Machine-learning estimates, not calculations

1. P63/mmc Pt2Si3(10-10) on Pnma TiB(101): ML-predicted r2SCAN+rVV10 ideal work of separation (W$_{sep}$) 4.2 J/m2
2. P-31c Ti6O(0001) on P63/mmc Co(10-11): ML-predicted r2SCAN+rVV10 ideal work of separation (W$_{sep}$) 5.2 J/m2
3. Li(100) (Im$\bar{3}$m) on a ScAlN$_{2}$(010) (Pmc2$_{1}$) [wurtzite (10-10)] substrate: ML-predicted r2SCAN+rVV10 (remark: this method failed a lab check: work of separation) ideal work of separation (W$_{sep}$) 1.6 J/m2
4. Al(001)/Li$_{2}$O(111) (antifluorite structure): ML-predicted r2SCAN+rVV10 (remark: this method failed a lab check: a work of adhesion's change between two substrates) separation work 0.5 J/m2
5. LaH$_{2}$(110) (Fm$\bar{3}$m) on a Hf$_{5}$Si$_{3}$(10$\bar{1}$1) (P6$_{3}$/mcm) substrate: ML-predicted r2SCAN+rVV10 ideal work of separation (W$_{sep}$) 1.8 J/m2
6. Pt$_{2}$Si$_{3}$(10$\bar{1}$0) (P6$_{3}$/mmc) on a BaWO$_{4}$(001) (I4$_{1}$/a) substrate: ML-predicted r2SCAN+rVV10 (remark: this method failed a lab check: work of separation) ideal work of separation (W$_{sep}$) 0.7 J/m2
7. Pm-3m SrHg(111) on Pm-3m LaMg(100): ML-predicted r2SCAN+rVV10 ideal work of separation (W$_{sep}$) 1.5 J/m2
8. HfO$_{2}$(101) (P4$_{2}$/nmc) on a TbPO$_{4}$(100) (I4$_{1}$/amd) substrate: ML-predicted r2SCAN+rVV10 ideal work of separation (W$_{sep}$) 1.6 J/m2
9. Pm-3m TiIr3(111) on Fm-3m HfN(100): ML-predicted r2SCAN+rVV10 ideal work of separation (W$_{sep}$) 3.6 J/m2
10. Pm-3n V3Ge(110) on I4/mcm Zr2Ni(110): ML-predicted r2SCAN+rVV10 ideal work of separation (W$_{sep}$) 4 J/m2
11. YPd$_{3}$(111) (Pm$\bar{3}$m) on a ScAl$_{3}$(111) (Pm$\bar{3}$m) substrate: ML-predicted r2SCAN+rVV10 ideal work of separation (W$_{sep}$) 3.4 J/m2
12. Cu$_{2}$CdSiTe$_{4}$(103) (I$\bar{4}$2m) on a GaN(10$\bar{1}$0) (P6$_{3}$mc) substrate: ML-predicted r2SCAN+rVV10 ideal work of separation (W$_{sep}$) 1 J/m2
13. Fm-3m TaN(100) on I4/mmm Sr2ZnN2(001): ML-predicted r2SCAN+rVV10 (remark: this method failed a lab check: work of separation) ideal work of separation (W$_{sep}$) 1 J/m2
14. Mo(111) (Im$\bar{3}$m) on a NiSb(0001) (P6$_{3}$/mmc) substrate: ML-predicted r2SCAN+rVV10 ideal work of separation (W$_{sep}$) 3.8 J/m2
15. NiSi(001) (Pnma) on a Nb$_{2}$Se$_{3}$(10$\bar{1}$) (P2$_{1}$/m) substrate: ML-predicted r2SCAN+rVV10 ideal work of separation (W$_{sep}$) 1.3 J/m2
16. Pnma TlF3(010) on P3121 Te(10-10): ML-predicted r2SCAN+rVV10 ideal work of separation (W$_{sep}$) 0.6 J/m2
17. P21/m Nb2Se3(10-1) on P6222 TaGe2(10-10): ML-predicted r2SCAN+rVV10 ideal work of separation (W$_{sep}$) 1.4 J/m2
18. Fm-3m BaO(100) on P42/nmc HfO2(001): ML-predicted r2SCAN+rVV10 ideal work of separation (W$_{sep}$) 0.4 J/m2
19. P42/mnm GeO2(100) on Fm-3m CrN(100): ML-predicted r2SCAN+rVV10 ideal work of separation (W$_{sep}$) 1.6 J/m2
20. Ce(111)/Sc$_{2}$Si$_{2}$O$_{7}$(110) (thortveitite structure): ML-predicted r2SCAN+rVV10 (remark: this method failed a lab check: a work of adhesion's change between two substrates) separation work 1.3 J/m2
21. ZrTe$_{3}$(001) (P2$_{1}$/m) on a ZrAl$_{3}$(001) (I4/mmm) substrate: ML-predicted r2SCAN+rVV10 ideal work of separation (W$_{sep}$) 1.2 J/m2
22. Ag(001)/PbWO$_{4}$(101) (scheelite structure): ML-predicted r2SCAN+rVV10 (remark: this method failed a lab check: a work of adhesion's change between two substrates) separation work 0.6 J/m2
23. Pm-3m CoGa(110) on Pm-3n Nb3Au(100): ML-predicted r2SCAN+rVV10 ideal work of separation (W$_{sep}$) 3.6 J/m2
24. Hf(0001)/Ti-terminated Ti$_{2}$SnC(0001) (211 MAX structure): ML-predicted r2SCAN+rVV10 (remark: this method has passed no lab check, and failed one on pairs that react) separation work 4 J/m2
25. KCl(100) (Fm$\bar{3}$m) on a RuSb$_{2}$(010) (Pnnm) substrate: ML-predicted r2SCAN+rVV10 ideal work of separation (W$_{sep}$) 0.2 J/m2
26. ZrSi$_{2}$(010) (Cmcm) on a CaCO$_{3}$(10$\bar{1}$4) (R$\bar{3}$c) substrate: ML-predicted r2SCAN+rVV10 (remark: this method failed a lab check: work of separation) ideal work of separation (W$_{sep}$) 1 J/m2
27. VRh$_{3}$(100) (Pm$\bar{3}$m) on a NbTe$_{2}$(10$\bar{1}$) (C2/m) substrate: ML-predicted r2SCAN+rVV10 ideal work of separation (W$_{sep}$) 2.1 J/m2
28. TaNi$_{3}$(001) (Pmmn) on a SiTe$_{2}$(0001) (P$\bar{3}$m1) substrate: ML-predicted r2SCAN+rVV10 ideal work of separation (W$_{sep}$) 2.4 J/m2
29. HfSiS(001) (P4/nmm) on a HfSi(110) (Pnma) substrate: ML-predicted r2SCAN+rVV10 ideal work of separation (W$_{sep}$) 1 J/m2
30. Ir(111) (Fm$\bar{3}$m) on a TmAu(111) (Pm$\bar{3}$m) substrate: ML-predicted r2SCAN+rVV10 ideal work of separation (W$_{sep}$) 3.9 J/m2
31. Ir(110) (Fm$\bar{3}$m) on a Sr$_{3}$BiN(110) (Pm$\bar{3}$m) substrate: ML-predicted r2SCAN+rVV10 (remark: this method failed a lab check: work of separation) ideal work of separation (W$_{sep}$) 2 J/m2
32. MoO$_{2}$(100) (P4$_{2}$/mnm) on an Al$_{2}$Ge$_{2}$O$_{7}$(11$\bar{1}$) (C2/c) substrate: ML-predicted r2SCAN+rVV10 (remark: this method failed a lab check: work of separation) ideal work of separation (W$_{sep}$) 0.6 J/m2